Estimated by a model fitted to DFT

Task: estimate the estimated r2SCAN+rVV10 result for the β-MoTe2 (001)/hexagonal LaSeF (10-12) interface (remark: this method failed a lab check: work of separation).
Answer: work of separation 0.4 J/m²

Task: estimate the estimated r2SCAN+rVV10 result for the cubic LaCd (100)/orthorhombic Cs2Se3 (010) interface (remark: this method failed a lab check: work of separation).
Answer: work of separation 1.9 J/m²

Q: What does estimated r2SCAN+rVV10 give for the interface between RuAl (110) and Li2SiO3 (100) (remark: this method failed a lab check: a work of adhesion's change between two substrates)?
A: The work of separation is 0.7 J/m².

Task: estimate the estimated r2SCAN+rVV10 result for the hexagonal K3Bi (10-10)/cubic BaF2 (110) interface.
Answer: work of separation 0.3 J/m²

Q: What does estimated r2SCAN+rVV10 give for the hexagonal CdS (0001)A/trigonal CaZn2P2 (0001) interface?
A: The work of separation is 0.8 J/m².

Q: What does estimated r2SCAN+rVV10 give for Pm-3m Cu3Au(111) on P63/mmc Na3Sb(0001) (remark: this method failed a lab check: work of separation)?
A: The work of separation is 0.9 J/m².

Task: estimate the estimated r2SCAN+rVV10 result for the α-W (111)/orthorhombic Sr3As4 (010) interface (remark: this method failed a lab check: work of separation).
Answer: work of separation 2.4 J/m²

Q: What does estimated r2SCAN+rVV10 give for the tetragonal CuInSe2 (101)/rhombohedral NaScO2 (0001) interface?
A: The work of separation is 0.5 J/m².

Q: What does estimated r2SCAN+rVV10 give for the tetragonal RbAgO (110)/trigonal CaMg2Sb2 (10-11) interface?
A: The work of separation is 0.6 J/m².

Q: What does estimated r2SCAN+rVV10 give for the cubic Mo3Ge (100)/trigonal La2O2S (0001) interface (remark: this method failed a lab check: work of separation)?
A: The work of separation is 1.4 J/m².

Task: estimate the estimated r2SCAN+rVV10 result for the interface between Mo (110) and LiCl (110) (remark: this method failed a lab check: a work of adhesion's change between two substrates).
Answer: work of separation 0.8 J/m²

Task: estimate the estimated r2SCAN+rVV10 result for the orthorhombic Pd3Te2 (021)/cubic YZn (110) interface.
Answer: work of separation 2.8 J/m²

Q: What does estimated r2SCAN+rVV10 give for the interface between Ca (001) and ZrC (001) (remark: this method has passed no lab check, and failed one on pairs that react)?
A: The work of separation is 1.5 J/m².

Q: What does estimated r2SCAN+rVV10 give for the tetragonal MnGa (001)/face-centered cubic Pt (111) interface?
A: The work of separation is 5.2 J/m².

Task: estimate the estimated r2SCAN+rVV10 result for P63/mmc Mo2GaC(0001) on Im-3m Nb(110).
Answer: work of separation 5.5 J/m²

Q: What does estimated r2SCAN+rVV10 give for the cubic GaAs (110)/tetragonal AgLaOS (001) interface?
A: The work of separation is 0.9 J/m².

Task: estimate the estimated r2SCAN+rVV10 result for P42/mnm MoO2(101) on I4/mmm NbPd3(112).
Answer: work of separation 3.1 J/m²

Q: What does estimated r2SCAN+rVV10 give for the hexagonal BeO (10-10)/zircon-type NbBO4 (110) interface?
A: The work of separation is 0.5 J/m².

Q: What does estimated r2SCAN+rVV10 give for the hexagonal TiB2 (10-11)/cubic ScSb (100) interface?
A: The work of separation is 2.1 J/m².

Task: estimate the estimated r2SCAN+rVV10 result for the NaCl-type TbTe (100)/cubic YH2 (111) interface.
Answer: work of separation 1 J/m²

Q: What does estimated r2SCAN+rVV10 give for P4/mmm MnPt(110) on Fddd BaAu2P4(001) (remark: this method failed a lab check: work of separation)?
A: The work of separation is 2.2 J/m².

Q: What does estimated r2SCAN+rVV10 give for the cubic TaN (100)/body-centered cubic Na (110) interface?
A: The work of separation is 0.7 J/m².

Task: estimate the estimated r2SCAN+rVV10 result for the hexagonal MoC (10-11)/Co2Si-type Ni2Ge (100) interface.
Answer: work of separation 3.9 J/m²

Task: estimate the estimated r2SCAN+rVV10 result for the interface between Rh (111) and MgWO4 (010) (remark: this method failed a lab check: a work of adhesion's change between two substrates).
Answer: work of separation 0.9 J/m²